# Approximate values from a learned model for possibly hypothetical materials (not first-principles results)

Task: estimate the ML-r2SCAN+rVV10 result for melt-quenched amorphous aluminum-nitrogen (43 at.% Al and 57 at.% N, mass density 2.952 g cm⁻³) (remark: a learned potential made the glass).
Answer: modulus of elasticity 351 GPa

Task: estimate the ML-r2SCAN+rVV10 result for melt-quenched amorphous Al13.2B12.8Si11.7O62.3 (remark: a learned potential made the glass).
Answer: density 2.30 g/cm3

Task: estimate the ML-DFT (r2SCAN) result for CrMn on an a-Al2O3 substrate (remark: a learned potential made the glass).
Answer: unrelaxed W_sep 2.41 J m⁻²

Q: What does ML-r2SCAN with HSE06 band edges give for Si on P's site in SrP3 [C2/m] (in the growth that favours it most) (remark: further charges may be stable)?
A: The formation energy for EF in the middle of the band gap is 0.90 eV.

Task: estimate the ML-r2SCAN+U result for Zn2Ti2O5 [Cmc21].
Answer: formation energy from the elements -2.52 eV atom⁻¹

Task: estimate the ML-DFT (r2SCAN) result for the (0001) facet of Sr3Sc4O9 [R-3] (from the bulk band edges).
Answer: valence band maximum below the vacuum level 2.41 eV

Task: estimate the ML-r2SCAN on a learned potential's paths result for P migration by the vacancy mechanism in Zr3P4 [Pnma] (charge: -3, path: the easiest).
Answer: Em 1.05 eV

Q: What does ML-r2SCAN+rVV10 give for Fr2YCuBr6 [Fm-3m]?
A: The estimated band gap Eg is 2.73 eV.

Task: estimate the ML-DFT (r2SCAN) result for Ba2Sn7Pd9Rh3 [F-43m].
Answer: bulk modulus B0 105 GPa

Q: What does ML-r2SCAN+rVV10 with HSE06 band edges give for Ag(110)/single-layer WS2 (remark: this method failed a lab check)?
A: The Ec − EF at the interface is 0.39 eV.

Q: What does ML-r2SCAN+rVV10 give for the (10-11) facet of HfTi2O6 [P-31m]?
A: The surface energy σ is 1.30 J m⁻².

Task: estimate the ML-r2SCAN+rVV10 result for hexagonal CdSe(10-10) with a Ba2In2O5(100) overlayer (remark: this method failed a lab check).
Answer: work of interfacial separation 1.43 J m⁻²

Task: estimate the ML-DFT (r2SCAN) result for Ag12ZnSn3 [P4/mmm].
Answer: estimated band gap Eg 0.00 eV

Q: What does ML-DFT (r2SCAN) give for Li3Sc2NbS6 [C2/m]?
A: The average electron effective mass is 0.96 m_0.

Task: estimate the ML-DFT (r2SCAN) result for the (101) surface of Al2CN [P-4m2].
Answer: surface energy σ 1.13 J m⁻²

Q: What does ML-hybrid DFT (HSE06) give for Ca5Mn2O8 [P-1]?
A: The estimated band gap Eg is 3.27 eV.